Estimates, from a fitted model

For each compound: ML-estimated coefficient of thermal conductivity [W m⁻¹ K⁻¹]; ML-estimated CTE [10⁻⁶/K]; ML-estimated bulk modulus [gigapascals]; ML-estimated Knoop hardness [GPa]
Zn2GeO3.97Cl0.03 = 6.4, 1.3, 116, 5.2
Y6BiSi6ClO22 = 2.71, 5.5, 139, 8.5
copper gallium sulfide Cu3GaS4 = 8.6, 8, 86, 2.32
lithium gadolinium lead oxide LiGdPb2O6 = 2.50, 12, 115, 4.85
B2Ge2O7 = 8.3, 8.0, 74, 9.3
O18Sr3Tb6Te2Tl4 = 1.01, 13, 82, 4.47
rubidium chromium sulfide RbCrS2 = 2.29, 14, 61, 3.03
Sr5Si2N6 = 2.21, 11, 89, 6.8